## Rb₂Ac₂PaS₆ (space group C2/m, no. 12)
ML-r²SCAN+rVV10 shifted to the HSE06 gap results
refractive index at long wavelengths: 2.02